Formula & Theory & Remark & Result \\
\hline
melt-quenched amorphous Sr-doped SiO$_{2}$ (17 cation % Sr) & ML-DFT-HSE06 & a learned potential made the glass & estimated gap with tail states 5.46 eV \\
melt-quenched amorphous silicon-arsenic-selenium (6 at.% Si, 8 at.% As and 86 at.% Se) & ML-DFT-HSE06 & a learned potential made the glass & estimated gap without tail states 2.27 eV \\
melt-quenched amorphous germanium-selenium (33 at.% Ge and 67 at.% Se) & ML-DFT-HSE06 & a learned potential made the glass & estimated gap without tail states 2.21 eV \\
amorphous Ge14Si14Se52Te20 & ML-r²SCAN+D3 & a learned potential made the glass & estimated gap without tail states 1.53 eV \\
amorphous As18Ga23Te59 & ML-DFT-HSE06 & a learned potential made the glass & estimated gap without tail states 1.46 eV \\
melt-quenched amorphous La-Sr-Si-O (cation ratio La:Sr:Si = 50:28:22) & ML-DFT-HSE06 & a learned potential made the glass & estimated gap with tail states 4.94 eV \\
melt-quenched amorphous arsenic-antimony-tellurium-selenium (2 at.% As, 17 at.% Sb, 9 at.% Te and 72 at.% Se) & ML-r²SCAN+D3 & a learned potential made the glass & estimated gap without tail states 1.08 eV \\
melt-quenched amorphous germanium-antimony-tellurium (80 at.% Ge, 7 at.% Sb and 13 at.% Te) & ML-DFT-HSE06 & a learned potential made the glass & estimated gap without tail states 1.36 eV \\